Estimated by a model fitted to DFT

orthorhombic MgGeN2(100) grown on rhombohedral MgCN2(01-12); ML-r²SCAN+rVV10; W_sep 1.69 J/m^2
orthorhombic PtGe(001) grown on body-centered cubic K(100); ML-r²SCAN+rVV10; W_sep 1.29 J/m^2
orthorhombic CaH2(100) grown on tetragonal Ba2HfS4(001); ML-r²SCAN+rVV10; W_sep 0.52 J/m^2
3C-Ag(110) grown on tetragonal AlInP2(112) [zincblende (110)]; ML-r²SCAN+rVV10 (remark: this method failed a lab check: work of separation); W_sep 1.33 J/m^2
MgCu2-type HfMo2(110) grown on α-B6O(01-12); ML-r²SCAN+rVV10 (remark: this method failed a lab check: work of separation); W_sep 4.21 J/m^2
P63/mmc Tc(10-11) on Fd-3m YNi2(100); ML-r²SCAN+rVV10; W_sep 4.1 J/m^2
hexagonal NbSi2(10-10) grown on cubic CdTe(110); ML-r²SCAN+rVV10 (remark: this method failed a lab check: work of separation); W_sep 1.37 J/m^2
monoclinic TaSb2(10-1) grown on tetragonal Pt3Ge(101); ML-r²SCAN+rVV10; W_sep 1.93 J/m^2
Fm-3m Ni(111) on Pm-3n Mo3Si(100); ML-r²SCAN+rVV10; W_sep 4.5 J/m^2
L12 Ni3Si(110) grown on B3 AlSb(110); ML-r²SCAN+rVV10 (remark: this method failed a lab check: work of separation); W_sep 3.07 J/m^2
hexagonal YSi2(10-10) grown on inverse perovskite Ti3AlN(100); ML-r²SCAN+rVV10; W_sep 3.6 J/m^2
hexagonal Mg(0001) grown on trigonal TiTe2(0001); ML-r²SCAN+rVV10; W_sep 0.73 J/m^2
hexagonal Cr2AlC(0001) grown on hexagonal SrCuAs(0001); ML-r²SCAN+rVV10 (remark: this method failed a lab check: work of separation); W_sep 1.21 J/m^2
tetragonal ScPO4(100) grown on tetragonal GeO2(100); ML-r²SCAN+rVV10; W_sep 0.29 J/m^2
tetragonal CoPt(001) grown on monoclinic PbTi3O7(001); ML-r²SCAN+rVV10 (remark: this method failed a lab check: work of separation); W_sep 1.82 J/m^2
rhombohedral KHoS2(10-14) grown on cubic CsAu(110); ML-r²SCAN+rVV10; W_sep 0.53 J/m^2
pyrite CuS2(110) grown on body-centered cubic Nb(110); ML-r²SCAN+rVV10; W_sep 4.06 J/m^2
cubic MgPd(100) grown on tetragonal ZrAl3(001); ML-r²SCAN+rVV10; W_sep 3.84 J/m^2
Ir(001) on Ti-ended CaTiO3(010) (orthorhombic perovskite structure); ML-r²SCAN+rVV10 (remark: this method failed a lab check: a work of adhesion's change between two substrates); W_sep 2.13 J/m^2
tetragonal Mo2N(001) grown on hexagonal YCu5(0001); ML-r²SCAN+rVV10; W_sep 3.21 J/m^2
cubic ScSb(100) grown on rhombohedral Pt3Te4(0001); ML-r²SCAN+rVV10; W_sep 0.46 J/m^2
Fdd2 Y3Ge5(010) on P3121 BaZnO2(10-10); ML-r²SCAN+rVV10 (remark: this method failed a lab check: work of separation); W_sep 1.85 J/m^2
tetragonal Sn(110) grown on hexagonal Mg(10-10); ML-r²SCAN+rVV10; W_sep 1.3 J/m^2
cubic ScN(100) grown on monoclinic ScNbO4(010); ML-r²SCAN+rVV10; W_sep 1.09 J/m^2
tetragonal Bi2OS2(001) grown on orthorhombic Sb2S3(101); ML-r²SCAN+rVV10; W_sep 0.28 J/m^2
hexagonal GaN(11-20) grown on cubic LiBr(100); ML-r²SCAN+rVV10; W_sep 1.23 J/m^2
Ga(010)/TiO2-terminated cubic perovskite-type SrTiO3(001) stack; ML-r²SCAN+rVV10 (remark: this method failed a lab check: a work of adhesion's change between two substrates); W_sep 0.78 J/m^2
α-NaFeO2-type KBiS2(11-20) grown on trigonal BaZnO2(10-10); ML-r²SCAN+rVV10; W_sep 0.77 J/m^2
orthorhombic ZrSi(001) grown on hexagonal SrAg5(10-10); ML-r²SCAN+rVV10; W_sep 2 J/m^2
D03-ordered Fe3Al(100) grown on hexagonal ScB2(11-20); ML-r²SCAN+rVV10; W_sep 4.36 J/m^2
tetragonal Y2BiO2(001) grown on tetragonal Sn(101); ML-r²SCAN+rVV10; W_sep 2.1 J/m^2
cubic LaSn3(100) grown on cubic ScSb(100); ML-r²SCAN+rVV10; W_sep 1.1 J/m^2